Estimates from a network trained on simulations for materials that may not exist

With ML-DFT (r2SCAN), we obtain for YGd₃O₆ (P2₁/m) a static dielectric constant of 20.

Calculations on RbTl2Br3 (Immm) with ML-hybrid DFT (HSE06) yield a predicted band gap of 3.6 eV.